Estimates, from a fitted model

Columns: ML-estimated a lattice parameter [Å]; ML-estimated enthalpy of formation [eV atom⁻¹]; ML-estimated bulk modulus K [gigapascals]; ML-estimated total thermal conductivity [W/mK]; ML-estimated mean atomic volume [Å^3]
Na2LiGaF6 [R-3m, No. 166] = 5.804 -3.09 52 2.70 11.25
Sr3GaO [Pm-3m, No. 221] = 5.128 -1.40 44.8 3.52 26.9
Zn0.91Hg0.09Ga2Se4 [I-42m] = 5.554 -0.76 46.8 2.71 23.9
CsLaCl0.8F3.2 [Fm-3m, No. 225] = 6.074 -3.75 39.7 1.56 21.5
Hg6Sb5H7 [Pa-3, No. 205] = 6.65 0.16 25.4 6.5 20.1
ErTi6Si5 [R-3m] = 5.873 -0.79 133 14.5 16.06
Nb3Au0.55Pt0.45 [Pm-3n, No. 223] = 5.357 -0.25 216 8.3 17.40
ErRhBC [P4/nmm] = 3.546 -0.68 184 19.1 12.84
Zn0.0003Co0.0097Bi2Se3 [R-3m, No. 166] = 4.103 -0.29 40.5 1.19 28.4
Sc(FeAs)2 [I4/mmm, No. 139] = 3.820 -0.62 95 6.6 15.25
Ti2BS [P6_3/mmc, No. 194] = 3.170 -1.24 163 30.4 13.10